Estimates for ideal, clean interfaces

Nb4O5(100)/Sc2Se3(001) interface / estimated r2SCAN+rVV10 (remark: this method failed a lab check: work of separation) / work per unit area to separate the interface into two free surfaces 1.68 J/m^2
P42/mnm GeO2(100) on Pna21 LiB3O5(100) / estimated r2SCAN+rVV10 / work per unit area to separate the interface into two free surfaces 1 J/m^2
Ti3AlN(111)/Mo2N(101) interface / estimated r2SCAN+rVV10 / work per unit area to separate the interface into two free surfaces 4.5 J/m^2
R-3m Pt3Te4(0001) on R3m GeTe(11-20) / estimated r2SCAN+rVV10 (remark: this method failed a lab check: work of separation) / work per unit area to separate the interface into two free surfaces 0.44 J/m^2
Be(0001) on top of ZrSiO4(101) (zircon structure) / estimated r2SCAN+rVV10 (remark: this method failed a lab check: a work of adhesion's change between two substrates) / reversible work per unit area to separate the interface into two free surfaces 1.19 J/m^2
NiAl(111)/Rh(111) interface / estimated r2SCAN+rVV10 / work per unit area to separate the interface into two free surfaces 4.36 J/m^2
ZrH2(101)/SiO2(001) [I-42d] interface / estimated r2SCAN+rVV10 (remark: this method failed a lab check: work of separation) / work per unit area to separate the interface into two free surfaces 1.84 J/m^2
Zr3Al3C5(0001)/WC(10-11) interface / estimated r2SCAN+rVV10 / work per unit area to separate the interface into two free surfaces 2.88 J/m^2